Learned estimates of DFT results for possibly hypothetical materials (not calculations):

TeZn2Si2 in No. 139, (103)-oriented surface by ML-r2SCAN -> workfunction 4.5 eV